ML-r2SCAN meta-GGA gives K₃Y₃SiO₈ (C222₁) a K0 of 92 GPa. ML-HSEsol predicts that Mg₁₆Sn₁₆Sb₃₁N (P2) has a predicted VBM–CBM gap of 0.70 eV.